Estimated by a model fitted to DFT

Crystal	Functional	Remark	Ideal work of separation [J/m2]
La(111) on TiSi2(001) (C49 structure)	surrogate r2SCAN+rVV10	this method has passed no lab check, and failed one on pairs that react	2.61
tetragonal FePt(100)/trigonal Si3N4(10-10) interface	surrogate r2SCAN+rVV10	this method failed a lab check: work of separation	2.66